ML-r2SCAN+rVV10 with HSE06 band edges gives a TaSe₃(001) (P2₁/m)/Ge₂Sb₂Te₅(0001) (P-3m1) stack (remark: this method failed a lab check) an electron injection barrier of 0.45 eV.